According to ML-r²SCAN, monoclinic Ba2TiO4 has a static dielectric constant of 16.2.
At the ML-r²SCAN+rVV10 level, Pnma NiSi(111) on I-4 ZnAl2Te4(100) (remark: this method failed a lab check) shows an interface separation energy of 1.09 J m⁻².
According to ML-r²SCAN+rVV10 with HSE06 band edges, P-4m2 InGaP2(112) [zincblende (110)] on F-43m CdTe(110) has a band offset VBM(InGaP2) − VBM(CdTe) of 0.12 eV.
According to ML-r²SCAN, Mg4Be6O(PO4)6 [P23, cubic] (remark: without LO-TO splitting) has a top zone-centre optical mode of 1274 1/cm.
According to ML-r²SCAN, FrCsH2 [P4/nmm, tetragonal] has an effective hole mass of 0.72 m₀.
According to ML-r²SCAN, quasi-harmonic to first order, Pt2HfO6 [Pnnm] has an α_V/3 at 300 K (r2SCAN) of 3.2 ppm/°C.
According to ML-r²SCAN, the Ag–Mg antisite pair in Mg2Ag [I4/mmm, tetragonal] (charge: 0) has an energy required to interchange two atoms on nearby lattice sites of 0.66 eV.
At the ML-r²SCAN level, K2H2P2O6·H2O [P2_1/c, monoclinic] (remark: without LO-TO splitting) shows a top zone-centre optical mode of 3214 1/cm.
At the ML-HSE level, MgV2O4 [P-1, triclinic] shows an electronic dielectric constant of 4.37.
At the ML-HSE level, Ba3SnSi2O8 [P-3m1] shows an estimated bandgap energy of 4.03 eV.
At the ML-r²SCAN+rVV10 level, NiSnBi(0001) [R-3m, rhombohedral] shows an E_vac − E_F of 4.16 eV.
According to ML-r²SCAN, La6C2NS3 [C2/m, monoclinic] has a room-temperature resistivity of 51 μΩ-cm.
At the ML-r²SCAN level, Hf2Rh5Ir [Pbam, orthorhombic] shows an enthalpy of formation of -0.80 eV atom⁻¹.
According to ML-r²SCAN with HSE06 band edges, MgRh on H-terminated diamond(111) (remark: this method failed a lab check) has an n-type SBH of 4.46 eV.
According to ML-r²SCAN+rVV10, amorphous ZrHfAlSiOxNy (Zr:Hf:Al:Si = 64:16:12:8, O:N = 95:5) (remark: a learned potential made the glass) has an E-modulus of 138 GPa.
According to ML-r²SCAN+rVV10, Fm-3m CoSi2(110) on P-6m2 LiPd(10-10) (remark: this method failed a lab check) has an interface separation energy of 3.33 J m⁻².
At the ML-r²SCAN level, TiO2(100) [I4/m, tetragonal] shows an IP of 7.77 eV.
According to ML-r²SCAN+rVV10, a neutral Se-site vacancy in K2TeSe4 [Pm, monoclinic] (selenium chemical potential at its upper limit) has a defect formation energy of 0.54 eV.
According to ML-r²SCAN, Ti3Ta3Si2B(21-30) [P-62m, hexagonal] has a surface energy γ of 2.78 J m⁻².
According to ML-r²SCAN, Nb10Tc3B6C12 [I-43m, cubic] has a compression modulus of 312 GPa.
According to ML-r²SCAN on a learned potential's paths, B vacancy hopping in CeOs2B2 [Fddd, orthorhombic] (path: the easiest) has an activation barrier for hopping of 3.23 eV.
At the ML-r²SCAN with HSE06 band edges level, Mo on O-terminated diamond(110) (remark: this method failed a lab check) shows an n-type SBH of 3.30 eV.
According to ML-r²SCAN, La5Mg4Cu15Rh6 [I-4m2] has a compression modulus of 104 GPa.
At the ML-r²SCAN with HSE06 band edges level, a P-site vacancy in Ra3Al2P4 [C2/c, monoclinic] (in the growth regime where the defect forms most readily) (remark: further charges may be stable) shows an energy of defect formation with the Fermi level at the gap centre of 0.89 eV.
According to ML-r²SCAN+rVV10, 1L ZrS3 in contact with Pt3Sn(111) has a rigid work of separation of 0.86 J m⁻².
At the ML-HSE level, YAl4N5 [P1] shows an estimated bandgap energy of 3.75 eV.
According to ML-r²SCAN+rVV10, Cs8Ca4BeZn3As8 [P-1, triclinic] has an effective hole mass of 2.72 m₀.
At the ML-r²SCAN+rVV10 level, an isolated Ga solute atom in Sb [R-3m, rhombohedral] shows a dissolution energy from the elemental solute of 0.24 eV.
At the ML-r²SCAN+rVV10 level, SnBiSe3 [R3m, rhombohedral] shows a shear modulus of 13.9 GPa.
At the ML-r²SCAN+rVV10 level, Fe(110) on Ti2N(111) (anti-rutile structure) (remark: this method failed a lab check) shows a work of interfacial separation per unit area of 3.54 J m⁻².
At the ML-r²SCAN+rVV10 with HSE06 band edges level, the Al2O3(100) (C2/m)/TeO2(100) (P4_12_12) heterojunction shows a band offset VBM(Al2O3) − VBM(TeO2) of -0.78 eV.